Predictions of a model fitted to DFT for real and hypothetical materials.

amorphous As90Ti10 oxide by ML-r2SCAN (remark: a learned potential made the glass) => energy of formation (E_form) -1.90 eV/atom